Surrogate-model predictions

[ML-r2SCAN+rVV10] RbTbS₂(101̄4) deposited on PbS(110): work of separation = 0.52 J m-2
[ML-r2SCAN+rVV10] NdPt₂(111) deposited on BeO(0001)B (remark: this method failed a lab check: work of separation): work of separation = 2.54 J m-2
[ML-r2SCAN+rVV10] In(101) on Co-ended CoSi(111) (FeSi structure) (remark: this method has passed no lab check, and failed one on pairs that react): work of separation = 2 J m-2
[ML-r2SCAN+rVV10] Cu₂O(111) deposited on Ba₃As₂O₈(0001): work of separation = 0.58 J m-2
[ML-r2SCAN+rVV10] RuGe(100) deposited on Ca₃PN(100): work of separation = 2.13 J m-2
[ML-r2SCAN+rVV10] TaAs(101) deposited on AlN(0001)A (remark: this method failed a lab check: work of separation): work of separation = 2.59 J m-2
[ML-r2SCAN+rVV10] P4/mbm Ta3B2(100) on Fm-3m RbF(100) (remark: this method failed a lab check: work of separation): work of separation = 0.69 J m-2
[ML-r2SCAN+rVV10] CdTe(110) deposited on PbCl₂(100): work of separation = 0.25 J m-2
[ML-r2SCAN+rVV10] MgBe₂N₂(0001) deposited on cubic C(110): work of separation = 1.21 J m-2
[ML-r2SCAN+rVV10] LaMg₃(111) deposited on MoC(101̄0): work of separation = 3.27 J m-2
[ML-r2SCAN+rVV10] La(111)/fluorite-type NiSi₂(110) (remark: this method has passed no lab check, and failed one on pairs that react): work of separation = 2.78 J m-2
[ML-r2SCAN+rVV10] ScGe(001) deposited on Si₃Ge(112) [diamond structure (110)] (remark: this method failed a lab check: work of separation): work of separation = 1.97 J m-2